{"formula": "CoYFeSi glass (atomic ratio Co:Y:Fe:Si = 55:22:19:4)", "xc": "ML-r2SCAN meta-GGA", "remark": "a learned potential made the glass; the modulus is about 15% above a fully relaxed glass's", "Young's modulus E [GPa]": 94}